Estimates, from a fitted model

For each compound: ML-estimated bandgap [eV]; ML-estimated bulk modulus B [GPa]; ML-estimated highest phonon frequency [cm⁻¹]; ML-estimated volume per atom [Å³/atom]
Ba2Si5N8, 4.2 158 1100 12.67
KYLi2I6 [P21/c], 3.8 13.4 240 36.5
Rb2AgYCl6, 5.0 24.1 300 29.6
K2CdGeS4, 3.3 25.2 400 25.1
KAlSb2S7, 2.3 19.0 470 25.9
Bi2Se2O, 0.64 62 390 23.9
SrMgCuGe2Se7, 1.8 39.3 340 25.2
ZnI0.4Br1.6O6, 4.4 23.8 880 15.07
RbCu5(VS4)2, 1.3 36.3 470 21.0
TmCrN3 [Pnma], 1.2 176 880 11.18
BiOBr0.51I0.49, 1.8 40.7 470 22.7
Sr0.5Ba0.5N2O6, 4.8 33.2 1400 13.50
NaSn2Ag3Se5, 1.3 40.2 230 24.6
K2Si0.05PdC1.95, 2.5 33.7 1900 23.9
Ba3YBiS6, 1.9 49.2 320 28.0
Cs2.7Rb0.3PW3O13, 3.3 58 1200 16.41